Approximate values from a learned model

ML-r²SCAN+rVV10 with HSE06 band edges run on I-42d AgGaSe2(103) on P-3m1 SrMg2Bi2(0001) finished: valence-band edge of AgGaSe2 above that of SrMg2Bi2 = -1.23 eV
ML-r²SCAN+rVV10 run on amorphous Te64Hf31Si5 oxide (remark: a learned potential made the glass) finished: modulus of elasticity in tension = 59 GPa
ML-r2SCAN meta-GGA run on Ce5Nb3Al2Si3Pt2 in P-4m2 finished: plasma frequency = 1.71 eV
ML-GGA-PBEsol run on Cr2Ru2O11 in R32, rhombohedral finished: compression modulus = 35.2 GPa
ML-r2SCAN meta-GGA run on Sc3NiRh in P21/m finished: ΔHf = -0.58 eV per atom
ML-HSE06 hybrid DFT run on Mg2TaNbNiO8 in P-3m1 finished: estimated band-gap energy = 4.19 eV
ML-r²SCAN+D4 run on FrAgAl4Sb2Te4 in P1, triclinic finished: compression modulus = 35.3 GPa
ML-r²SCAN+rVV10 with HSE06 band edges run on Pm-3m Pd3Sn(111) on Pnnm PtO2(100) (remark: this method failed a lab check) finished: Schottky barrier to the conduction band = 0.95 eV